Estimates, from a fitted model

Columns: ML-estimated band gap [eV]; ML-estimated bulk modulus [GPa]; ML-estimated hardness [GPa]; ML-estimated ΔH_f [eV/atom]; ML-estimated atomic volume [Å³]
AgSb5O8: 2.65, 41.0, 3.23, -1.32, 16.5
Ga₃SbS₃: 1.63, 46.0, 3.92, -0.73, 23
CeO₁.₇S₀.₃N₀.₀₀₄₂: 2.84, 128, 8.1, -3.45, 15.4
BiTeRu: 0.17, 99, 4.35, -0.18, 23
Li(BiO3)2: 1.82, 105, 5.2, -1.10, 12.6
Sn₀.₂₇Ge₀.₇₃O: 1.96, 43.3, 3.41, -1.43, 15.9
Rb₂TbNaCl₆: 6.56, 20.0, 0.65, -2.44, 30
AuAlCl4 (space group P-42c): 3.78, 11.7, 1.07, -1.26, 27
Y₀.₃Bi₀.₇MnVO₅: 1.90, 71, 4.73, -2.27, 13.7
BeGe₀.₇₅Sn₀.₂₅As₂: 1.28, 76, 7.5, -0.20, 20
Al₀.₆₈In₀.₃₂As₀.₇₅Sb₀.₂₅: 1.55, 66, 4.39, -0.41, 26
KGaPHO5: 6.14, 57, 4.98, -2.28, 11.8
CaBe₂CdTe₄: 2.04, 44.4, 2.28, -0.74, 27
SrZnSnO₄: 3.75, 123, 6.5, -2.32, 13.5
Na₂HfP₂: 1.23, 47.1, 3.56, -0.88, 22
ordered Mg₀.₂₅Cd₀.₇₅S: 2.98, 60, 1.45, -0.99, 24
Hg₇GeAs₄Br₆ (space group P2₁3, No. 198): 1.62, 27.4, 0.99, -0.40, 28
CsZr₀.₅₄W₁.₄₆O₆ (space group Fd3̄m, No. 227): 3.54, 74, 5.0, -2.57, 15.9
YbP₃H₆S₆: 2.27, 16.9, 1.98, -0.49, 17.8
Cs3BiSbBr9: 2.39, 14.0, 0.57, -1.32, 38
HgRh2Se4: 0.69, 93, 2.61, -0.44, 21
EuSc(FeO₃)₂: 1.80, 167, 10.0, -2.75, 11.2
WS0.46Se1.54: 1.77, 53, 4.67, -0.69, 19.7
CsCuF₂: 4.09, 22.1, 1.20, -2.15, 22
HoFe₀.₄₉Cr₀.₅₁O₃: 1.94, 186, 11.7, -3.02, 11.2
Gd0.92Ho0.08F3: 8.45, 94, 3.26, -4.36, 12.9
B₀.₄Ga₀.₆N: 4.36, 224, 19.5, -0.85, 9.6
MgTePO₂: 3.41, 36.7, 4.37, -1.84, 18.8
CrSnTe₃: 0.20, 33.2, 1.80, -0.31, 29
Ce3Si1.8Ge0.2Se8I: 2.05, 45.2, 2.78, -1.49, 27
SH₃CI₃: 2.41, 8.7, 0.93, -0.02, 24
KGd0.99Tb0.01W2O8: 4.53, 101, 4.28, -2.70, 13.4